Rough figures, taken from calculations and perturbed at random

Within approximate r²SCAN, hafnium hopping between interstitial positions in diamond-cubic carbon (charge state +1, unpaired electrons: 1) (remark: In r2SCAN a form with the displaced host atom further from the guest, or the host further rearranged, lies up to 1.2 eV below the lowest compact form) is found to have a migration barrier for 3D diffusion of 2.44 eV. Within approximate r²SCAN, S migration by the vacancy mechanism in ZrSiO4 [I41/amd] (zircon-type, on O's site, paired with a vacancy of O, charge +2) is found to have a migration barrier for 3D diffusion of 2.32 eV. Ni migration by the interstitial mechanism in YF3 [Pnma] (orthorhombic, charge 0) was studied in approximate r²SCAN, where its migration barrier along [0 1 0] equals 1.08 eV. Chlorine hopping between interstitial positions in rutile germania (charge state +1) was studied in approximate r²SCAN, where its migration barrier along [0 0 1] equals 0.44 eV. Within approximate HSE06, Be migration by the interstitial mechanism in GaN [P63mc] (wurtzite, charge +2) is found to have a (0 0 1) in-plane migration barrier of 0.87 eV. Within approximate r²SCAN, Zr migration by the interstitial mechanism in SiC [F-43m] (3C, charge +2) (remark: If the spin changes on the way, to 2 unpaired electrons, the barrier in r2SCAN could be as low as 1.84 eV) is found to have a migration barrier for 3D diffusion of 1.57 eV. Within approximate HSE06, phosphorus hopping between interstitial positions in zinc-blende ZnS (charge state -1) is found to have a migration barrier for 3D diffusion of 0.81 eV. Within approximate r²SCAN, hafnium-vacancy-assisted migration of hafnium-site tungsten in monoclinic hafnia (charge state -2) (remark: The r2SCAN search in the smaller supercell gave a path whose top lies 0.2 eV above this path's highest saddle in that same cell) is found to have a migration barrier along [0 0 1] of 3.52 eV. Carbon hopping between interstitial positions in bixbyite scandia (charge state -2) was studied in approximate r²SCAN, where its migration barrier for 3D diffusion equals 2.07 eV. Within approximate HSE06, arsenic hopping between interstitial positions in garnet Y₃Al₅O₁₂ (charge state +3) is found to have a migration barrier along [1 1 1] of 0.76 eV. Sulfur hopping between interstitial positions in magnesia (MgO) (charge state +2) was studied in approximate r²SCAN, where its (1 1 1) in-plane migration barrier equals 0.11 eV. Ruthenium-vacancy-assisted migration of ruthenium-site tantalum in ruthenium metal (Ru) was studied in approximate r²SCAN, where its migration barrier for 3D diffusion equals 2.53 eV. Molybdenum hopping between interstitial positions in zinc(II) oxide (ZnO) (charge state +4, unpaired electrons: 2) was studied in approximate r²SCAN (remark: In r2SCAN a form with the displaced host atom further from the guest, or the host further rearranged, lies up to 0.8 eV below the lowest compact form), where its (0 0 1) in-plane migration barrier equals 0.81 eV. Within approximate r²SCAN, potassium hopping between interstitial positions in bixbyite yttria (charge state +1) is found to have a migration barrier for 3D diffusion of 1.26 eV. Within approximate r²SCAN, zinc hopping between interstitial positions in ordered zinc-blende Si₀.₅Ge₀.₅ (charge state +2) is found to have a migration barrier for 3D diffusion of 0.18 eV. Gold hopping between interstitial positions in germanium (Ge) (charge state +1) was studied in approximate HSE06, where its migration barrier for 3D diffusion equals 0.16 eV.